Surrogate-model predictions

We ran surrogate HSE06 on a complex of silicon substituting for germanium and a Cl_i interstitial in rutile GeO2 (P42/mnm) and found that its charge-conserving binding energy for Si_Ge(0) + Cl_i(+1) → Si_Ge–Cl_i(+1) is 0.31 eV.

When a Hf_Al substitution next to Li on the Al site in α-Al2O3 is calculated with ML-HSE06, the binding energy of the -2 complex is 0.38 eV.

We ran ML-predicted HSE06 on a nearest-neighbor pair of a tungsten atom at an interstitial site and a Zr_W substitution in 2H-WSe2 and found that its neutral complex dissociation energy is 3.44 eV.

We ran ML-predicted HSE06 on the nearest-neighbour configuration of substitutional Ta on the Ti site and Se at a site normally held by O in rutile TiO2 (P42/mnm) and found that its pair binding energy at total charge 0 is -0.01 eV.

We ran ML-predicted HSE06 on the first-neighbour pair formed by Ga on the W sublattice and substitutional In on the W site in 2H-WS2 and found that its neutral complex dissociation energy is 0.27 eV.

We ran ML-predicted HSE06 on the O_i defect as a nearest neighbour of Ga on the C sublattice in 4H-SiC (P63mc) and found that its reaction energy gain for Ga_C(-1) + O_i(-2) → Ga_C–O_i(-3) is -0.68 eV.

We ran ML-predicted HSE06 on Ge on C's site next to interstitial Cl in C (Fd-3m) and found that its binding energy evaluated at mid-gap is 0.12 eV.

We ran surrogate HSE06 on one Cl atom in an interstitial position in the first coordination shell of a single Si atom replacing In in bixbyite In2O3 and found that its binding energy (positive if they attract) (Fermi level at mid-gap) is 0.3 eV.